Machine-learning estimates, not calculations

compound & theory & remark & interfacial work of separation [J/m^2] \\
\hline
CuGaS2(110) [I-42d] covered by ThN(100) [Fm-3m] & ML-predicted r2SCAN+rVV10 & this method failed a lab check: work of separation & 1.8 \\
W(110) on a Ca-terminated CaTiO3(010) (orthorhombic perovskite type) substrate & ML-predicted r2SCAN+rVV10 & this method failed a lab check: a work of adhesion's change between two substrates & 1.5 \\
SiC(110) [F-43m] covered by CuGaTe2(110) [I-42d] & ML-predicted r2SCAN+rVV10 & - & 1.5 \\
AgInS2(101) [I-42d] covered by Mg2Ge(110) [Fm-3m] & ML-predicted r2SCAN+rVV10 & - & 1.3 \\